Surrogate-model predictions for real and hypothetical materials (not simulated directly):

Task: estimate the ML-r2SCAN+rVV10 result for P63mc MgTe(10-10) on Pm-3n Nb3Au(111) (remark: this method failed a lab check).
Answer: work of separation W<sub>sep</sub> 1.9 J/m^2

Task: estimate the ML-r2SCAN+rVV10 result for Co<sub>2</sub>FeGa (100) on Nb<sub>2</sub>B<sub>3</sub> (010) (remark: this method failed a lab check).
Answer: work of separation W<sub>sep</sub> 5.7 J/m^2

Q: What does ML-GW (G0W0 from r2SCAN) give for PbHg<sub>2</sub>F<sub>6</sub> (space group Cmce, orthorhombic)?
A: The estimated band gap is 3.8 eV.

Q: What does ML-HSE06 give for a native Se interstitial (Se<sub>i</sub>) in KAlSe<sub>2</sub> (space group I4/mcm, tetragonal) (remark: further charges may be stable)?
A: The donor level (+1/0) above E<sub>v</sub> is 0.6 eV.

Task: estimate the ML-r²SCAN result for YGe<sub>3</sub> (310) (space group Pm-3m, cubic).
Answer: work function 3.9 eV

Task: estimate the ML-r²SCAN result for the Cu(H) alloy at 700 K.
Answer: free energy change per solute atom on segregation from the bulk to grain boundaries -0.2 eV

Task: estimate the ML-GW (G0W0 from r2SCAN) result for CaCo<sub>2</sub>O<sub>4</sub> (space group P2/m, monoclinic).
Answer: estimated band gap 2.3 eV

Q: What does ML-r²SCAN give for dilute-limit Ga incorporation in molybdenum (Mo) (space group Im-3m, cubic)?
A: The solution energy referenced to the solute's elemental chemical potential is -0.2 eV.

Q: What does ML-HSE06 give for substitutional F on the O site (F<sub>O</sub>) in MnNb<sub>8</sub>Mo<sub>3</sub>O<sub>32</sub> (space group P1, triclinic) (remark: further charges may be stable)?
A: The donor level (+1/0) above E<sub>v</sub> is 2.1 eV.

Q: What does ML-r²SCAN give for RaCuP<sub>2</sub>O<sub>7</sub> (212) (space group P-1, triclinic) (from the bulk band edges)?
A: The ionization potential is 6.4 eV.

Task: estimate the ML-PBEsol result for a neutral vacancy on the N sublattice (V<sub>N</sub>) in Zr<sub>13</sub>Nb<sub>3</sub>N<sub>16</sub> (space group Pm-3m, cubic) (μ_N at the N-rich limit).
Answer: energy of formation 0.6 eV

Task: estimate the ML-r2SCAN with HSE06's shift result for amorphous 37.9Ga<sub>2</sub>O<sub>3</sub>–40WO<sub>3</sub>–22.1GeO<sub>2</sub> (mol%) (remark: a learned potential made the glass; this method failed a lab check).
Answer: estimated Tauc bandgap E<sub>g</sub> 4.3 eV